Machine-learning estimates, not calculations

HfZrO4 [Pc], interstitial Li adjacent to As occupying one Zr site, an ordered alloy
functional: surrogate HSE06
energy gain upon As_Zr(-1) + Li_i(+1) → As_Zr–Li_i(0): 0.62 eV

wurtzite AlN [P63mc], 1NN complex of Mn at a site normally held by Al with O occupying one N site
functional: ML-estimated HSE06
stabilization energy of the pair in Mn_Al(-1) + O_N(+1) → Mn_Al–O_N(0): 1.11 eV

wurtzite GaN, vacant gallium site adjacent to an interstitial vanadium atom
functional: ML-estimated HSE06
pairing energy for neutral pair from neutral constituents (> 0 is attractive): 7.29 eV

θ-Al2O3, complex of Na at an interstitial site and the Si_O substitutional defect at nearest-neighbour separation
functional: estimated HSE06
energy gain upon Si_O(0) + Na_i(+1) → Si_O–Na_i(+1): 0.4 eV

germanium, Ba atom occupying a Ge site next to In replacing a Ge atom
functional: estimated HSE06
reaction energy gain for Ba_Ge(0) + In_Ge(-1) → Ba_Ge–In_Ge(-1): 0.71 eV

rutile SnO2, 1NN complex of Sb substituting for Sn with the Cd_Sn substitutional defect
functional: ML-estimated HSE06
binding energy of the pair in charge state 0: 0.72 eV

4H-SiC, F replacing a C atom next to a Na_i interstitial
functional: ML-estimated HSE06
binding energy (attraction positive) for F_C(+1) + Na_i(+1) → F_C–Na_i(+2): 0.33 eV

beta-Si3N4 [P63/m], substitutional Ga on the Si site in the first coordination shell of the In-on-Si substitution
functional: estimated HSE06
fixed-charge binding energy (q = 0): 0.35 eV

zinc-blende GaAs [F-43m], Zr_Ga substitution paired with interstitial Mn
functional: estimated HSE06
binding energy (positive if they attract) (Fermi level at mid-gap): 0.04 eV

rhombohedral LaAlO3, Si_O substitution next to interstitial Ni
functional: estimated HSE06
pair binding energy (Si_O(-1) + Ni_i(0) → Si_O–Ni_i(-1)): 1.19 eV

InGaZnO4 [P2/m], Hf on In's site next to Ti on Zn's site, an ordered alloy
functional: surrogate HSE06
binding energy when E_F lies at the valence band's top: -0.38 eV

monoclinic HfO2, Zr on Hf's site next to interstitial Be
functional: estimated HSE06
E_B (neutral): 0.11 eV

anatase TiO2, W on the Ti site beside a Ba atom occupying a Ti site
functional: surrogate HSE06
binding energy at E_F = mid-gap: 0.49 eV

hexagonal La2O3 [P-3m1], Zn on La's site next to Zr on La's site
functional: ML-predicted HSE06
binding energy (positive if they attract) (Zn_La(0) + Zr_La(+1) → Zn_La–Zr_La(+1)): 0.36 eV

zinc-blende SiGe, Al-on-Ge substitution adjacent to Au occupying one Si site, an ordered alloy
functional: estimated HSE06
binding energy (positive if they attract) (Fermi level at mid-gap): 0.3 eV

rutile GeO2 [P42/mnm], Ca substituting for Ge directly beside substitutional Cu on the Ge site
functional: surrogate HSE06
binding energy evaluated at the valence band's top: 1.13 eV